Estimated by a model fitted to DFT

Within ML-predicted r2SCAN+rVV10, Ta(110) deposited on SiO2(101) (α-cristobalite type) (remark: this method failed a lab check: a work of adhesion's change between two substrates) is found to have an interfacial work of separation of 0.88 J/m^2. Within ML-predicted r2SCAN+rVV10, SrTl(110) [Pm-3m] with a SrPd2(110) [Fd-3m] overlayer is found to have an interfacial work of separation of 1.93 J/m^2. Mg2Si(111) [Fm-3m] with a GeSe(100) [Pnma] overlayer was studied in ML-predicted r2SCAN+rVV10, where its interfacial work of separation equals 0.66 J/m^2. Y3Ge4(001) [Cmcm] with a Pt3Te4(0001) [R-3m] overlayer was studied in ML-predicted r2SCAN+rVV10, where its interfacial work of separation equals 1.12 J/m^2. Within ML-predicted r2SCAN+rVV10, P-6m2 LiPd(10-11) on Pm-3m TaIr3(111) is found to have an interfacial work of separation of 3.65 J/m^2. Cd(0001) deposited on olivine-structured BeAl2O4(100) was studied in ML-predicted r2SCAN+rVV10 (remark: this method failed a lab check: a work of adhesion's change between two substrates), where its interfacial work of separation equals 1.07 J/m^2. YZn(111) [Pm-3m] with a Nb4O5(201) [P4_2/nmc] overlayer was studied in ML-predicted r2SCAN+rVV10, where its interfacial work of separation equals 2.17 J/m^2. Within ML-predicted r2SCAN+rVV10, CaMoO4(112) [I4_1/a] with a SiO2(110) [I-42d] overlayer is found to have an interfacial work of separation of 1.71 J/m^2. Ga2O3(01-12) [R-3c] with a ZrW2(110) [Fd-3m] overlayer was studied in ML-predicted r2SCAN+rVV10 (remark: this method failed a lab check: work of separation), where its interfacial work of separation equals 2.96 J/m^2. Within ML-predicted r2SCAN+rVV10, TiH2(101) [I4/mmm] with a LaCu2(10-10) [P6/mmm] overlayer is found to have an interfacial work of separation of 1.82 J/m^2. Within ML-predicted r2SCAN+rVV10, Fm-3m Cu(111) on P42/mnm TaO2(100) is found to have an interfacial work of separation of 1.04 J/m^2. TmIn3(110) [Pm-3m] with a HfGe2(010) [Cmcm] overlayer was studied in ML-predicted r2SCAN+rVV10, where its interfacial work of separation equals 2.04 J/m^2.